Estimated by a model fitted to DFT

Q: What does ML-r²SCAN+rVV10 give for SiO₂(110) [I-42d] covered by orthorhombic ZnAs(100)?
A: The work of separation is 1.26 J/m².

Q: What does ML-r²SCAN+rVV10 give for P21/c Pd7Se2(001) on R-3c Zr3O(10-11)?
A: The work of separation is 4.29 J/m².

Q: What does ML-r²SCAN+rVV10 give for tetragonal MnPd(110) covered by orthorhombic ScGe(111)?
A: The work of separation is 2.65 J/m².

Task: estimate the ML-r²SCAN+rVV10 result for monoclinic NdSe₂(100) covered by orthorhombic ZrSi₂(010) (remark: this method failed a lab check: work of separation).
Answer: work of separation 1.66 J/m²

Task: estimate the ML-r²SCAN+rVV10 result for monoclinic Ti₈Se₃(001) covered by monoclinic Ni₃Sn₄(100).
Answer: work of separation 2.8 J/m²

Task: estimate the ML-r²SCAN+rVV10 result for P-3m1 PdTe2(0001) on Pnnm Bi2O2S(021) (remark: this method failed a lab check: work of separation).
Answer: work of separation 0.37 J/m²

Task: estimate the ML-r²SCAN+rVV10 result for tetragonal Hf₂Si(001) covered by cubic YP(100).
Answer: work of separation 2.61 J/m²

Q: What does ML-r²SCAN+rVV10 give for orthorhombic BaGeO₃(001) covered by tetragonal WSi₂(110) (remark: this method failed a lab check: work of separation)?
A: The work of separation is 0.91 J/m².

Task: estimate the ML-r²SCAN+rVV10 result for orthorhombic FeAs₂(010) covered by orthorhombic InGaN₂(100) [wurtzite (11-20)].
Answer: work of separation 1.67 J/m²

Task: estimate the ML-r²SCAN+rVV10 result for orthorhombic PdSi(111) covered by tetragonal V₃S(110).
Answer: work of separation 2.77 J/m²

Q: What does ML-r²SCAN+rVV10 give for cubic SnF₃(100) covered by cubic PdAs₂(100) (remark: this method failed a lab check: work of separation)?
A: The work of separation is 0.46 J/m².

Q: What does ML-r²SCAN+rVV10 give for tetragonal TaO₂(110) covered by cubic Au(110)?
A: The work of separation is 1.5 J/m².

Task: estimate the ML-r²SCAN+rVV10 result for rhombohedral TlSbTe₂(0001) covered by tetragonal Ga₂Te₅(100).
Answer: work of separation 0.34 J/m²

Q: What does ML-r²SCAN+rVV10 give for Pnma HfSi(110) on R-3c Al2O3(11-23) (remark: this method failed a lab check: work of separation)?
A: The work of separation is 1.6 J/m².

Q: What does ML-r²SCAN+rVV10 give for trigonal Sc₂C(10-10) covered by orthorhombic VB(001)?
A: The work of separation is 3.16 J/m².

Task: estimate the ML-r²SCAN+rVV10 result for Im-3m Fe(100) on I4/mcm Ir3Si(101).
Answer: work of separation 4.35 J/m²

Q: What does ML-r²SCAN+rVV10 give for Zr(0001) on ReB2(10−10) (rhenium diboride structure) (remark: this method has passed no lab check, and failed one on pairs that react)?
A: The work of separation is 5.5 J/m².

Q: What does ML-r²SCAN+rVV10 give for cubic ErMg(110) covered by cubic CoSi(110)?
A: The work of separation is 3.13 J/m².

Q: What does ML-r²SCAN+rVV10 give for Pm-3m FeCo(110) on Im-3m Ta(100)?
A: The work of separation is 4.28 J/m².

Q: What does ML-r²SCAN+rVV10 give for cubic Na₂O(110) covered by cubic ThO₂(110)?
A: The work of separation is 2.01 J/m².

Q: What does ML-r²SCAN+rVV10 give for tetragonal LaOBr(001) covered by cubic GaAs(100)?
A: The work of separation is 0.43 J/m².

Q: What does ML-r²SCAN+rVV10 give for hexagonal SrAg₅(10-10) covered by hexagonal ScB₂(11-20)?
A: The work of separation is 2.5 J/m².

Task: estimate the ML-r²SCAN+rVV10 result for hexagonal WS₂(0001) covered by cubic Cr(111) (remark: this method failed a lab check: work of separation).
Answer: work of separation 1.12 J/m²

Task: estimate the ML-r²SCAN+rVV10 result for rhombohedral MoS₂(0001) covered by tetragonal Ba₂PbO₄(110).
Answer: work of separation 0.41 J/m²